ML-r2SCAN predicts that a neutral nickel vacancy defect (Vac_Ni) in hexagonal YNiSi (P6̄2m, #189) (Ni-rich) has a defect formation energy (no ionic relaxation) of 1.42 eV. ML-r2SCAN gives orthorhombic Zr₃PdZn₃ (Imm2, #44) an elastic stiffness constant C13 of 88 GPa.